{"formula": "InAs", "sg": "F-43m", "case": "C on As's site", "xc": "ML-HSE06", "remark": "further charges may be stable", "transition level above valence band (0/-1) [eV]": 0.03}
{"formula": "NdMoO4Br", "sg": "P-1", "case": "Se on Br's site", "xc": "ML-HSE06", "remark": "further charges may be stable; 4f levels left out", "transition level above valence band (0/-1) [eV]": 1.87}
{"formula": "Al2Sr3P4", "sg": "C2/c, monoclinic", "case": "phosphorus monovacancy", "xc": "ML-HSE06", "remark": "further charges may be stable", "transition level above valence band (0/-1) [eV]": 1.76}
{"formula": "yttrium vanadate", "sg": "Cmcm, orthorhombic", "case": "lanthanum substitutional on yttrium", "xc": "ML-r2SCAN with HSE06 band edges", "remark": "further charges may be stable", "transition level above valence band (0/-1) [eV]": 4.72}